ML-HSE06 on a learned potential's paths predicts that Sr vacancy (v(Sr)) diffusion in strontium metavanadate (C2/m) (ion charge: 2, path: the easiest) has a migration barrier of 1.24 eV.

ML-HSE06 on a learned potential's paths gives O migration by the vacancy mechanism in Bi2OTe2 (P4/nmm) (charge: -2, path: the easiest) a migration barrier of 0.53 eV.

ML-r2SCAN+rVV10 on a learned potential's paths gives Sr vacancy (V(Sr)) diffusion in strontium monosulfide (Fm-3m) (ion charge: 2, path: the easiest) a migration barrier of 1.91 eV.

ML-HSE06 on a learned potential's paths predicts that Ba migration by the vacancy mechanism in Ba2ZrTiS6 (R-3m) (charge: 2, path: the easiest) has a migration barrier of 1.28 eV.